Predictions of a model fitted to DFT for known or invented materials:

[ML-r2SCAN meta-GGA] Y(SH3ON)2(HSO2)3 in C2, No. 5 (remark: without LO-TO splitting): highest optical phonon frequency at Γ = 3775 cm-1
[ML-HSE06 hybrid DFT] Y11Nb3O24 in I212121, No. 24 (remark: without LO-TO splitting): highest optical phonon frequency at Γ = 789 cm-1
[ML-r2SCAN meta-GGA] Bi8IrO15 in Immm (remark: without LO-TO splitting): highest optical phonon frequency at Γ = 662 cm-1
[ML-r2SCAN+rVV10] KCu2SbSe4 in I-42m, No. 121 (remark: without LO-TO splitting): highest optical phonon frequency at Γ = 232 cm-1
[ML-r2SCAN meta-GGA] K2Cr3Hf4Ge3O24 in C2, No. 5 (remark: without LO-TO splitting): highest optical phonon frequency at Γ = 986 cm-1
[ML-r2SCAN+rVV10] InGeLaS in P3m1, No. 156 (remark: without LO-TO splitting): highest optical phonon frequency at Γ = 269 cm-1
[ML-r2SCAN+U] Ba9V4Tc6O9 in C2/c, No. 15 (remark: without LO-TO splitting): highest optical phonon frequency at Γ = 652 cm-1
[ML-r2SCAN meta-GGA] RbZnBe3F9 in P-6c2, No. 188 (remark: without LO-TO splitting): highest optical phonon frequency at Γ = 960 cm-1
[ML-r2SCAN meta-GGA] Hg2Mo2TeO9 in P21/c (remark: without LO-TO splitting): highest optical phonon frequency at Γ = 942 cm-1
[ML-HSEsol] Am2YTa2SbO12 in C2/c, No. 15 (remark: without LO-TO splitting): highest optical phonon frequency at Γ = 826 cm-1
[ML-r2SCAN+U] LuPaO3 in P21/c (remark: without LO-TO splitting): highest optical phonon frequency at Γ = 576 cm-1
[ML-r2SCANh] LaHfBiO5 in Pnnm, No. 58 (remark: without LO-TO splitting): highest optical phonon frequency at Γ = 749 cm-1
[ML-r2SCAN meta-GGA] Al5As2PSe3 in Pmm2, No. 25 (remark: without LO-TO splitting): highest optical phonon frequency at Γ = 451 cm-1
[ML-r2SCAN meta-GGA] In7BiMo8S2O14 in R-3m, No. 166 (remark: without LO-TO splitting): highest optical phonon frequency at Γ = 690 cm-1
[ML-HSEsol] MgSnB6O12 in Imm2 (remark: without LO-TO splitting): highest optical phonon frequency at Γ = 1293 cm-1
[ML-r2SCAN+D4] WO2(SeO3) in P21/m, No. 11 (remark: without LO-TO splitting): highest optical phonon frequency at Γ = 1034 cm-1